Surrogate-model predictions

zinc monoarsenide (010) on strontium titanate (110) by ML-r2SCAN+rVV10 → work of separation 0.73 J/m²
Ti₂AlC(0001) on B₁₃C₂(0001) by ML-r2SCAN+rVV10 → work of separation 4.66 J/m²